Neural-network predictions (not simulated directly).

ML-DFT-r2SCAN run on CaLaAgAl in No. 216 finished: ⟨ε_2^inter⟩ (800–2500 nm) = 23.1
ML-r2SCAN+rVV10 with HSE06 band edges run on orthorhombic Ta₃S₂(010)/pyrochlore lanthanum zirconate (110) interface (remark: this method failed a lab check) finished: p-SBH = 2.24 eV